Estimates from a network trained on simulations for materials that may not exist:

ML-r²SCAN run on Cd4Na6Si3Se13 in Pmc21 finished: average electron effective mass = 0.260 m_e
ML-r2SCAN+rVV10 run on In2AuCuTe4 in I-4 finished: average electron effective mass = 0.050 m_e
ML-r²SCAN run on UO8Br2 in P21/c finished: average electron effective mass = 34 m_e
ML-r²SCAN run on Sr2CeHfBi2O11 in R3c finished: average electron effective mass = 1.45 m_e
ML-r²SCAN run on MoAg2O4 in C2/m finished: average electron effective mass = 1.43 m_e
ML-r²SCAN run on NpCaLiO5 in C2/c finished: average electron effective mass = 15.7 m_e
ML-r2SCAN+rVV10 run on Cs5Rb2Pb2Br11 in P-3m1 finished: average electron effective mass = 0.77 m_e
ML-r²SCAN run on ScNaSi2O6 in C2/c finished: average electron effective mass = 5.0 m_e
ML-r2SCAN+rVV10 run on BiCa3Sb in Pmmn finished: average electron effective mass = 0.53 m_e
ML-r2SCAN+rVV10 run on C18H20N6O6 in P-1 finished: average electron effective mass = 7.0 m_e
ML-r²SCAN run on Cs2PdC4N4Cl2 in C2/c finished: average electron effective mass = 6.2 m_e
ML-r²SCAN run on Ga2SrGe2O8 in P21/c finished: average electron effective mass = 0.41 m_e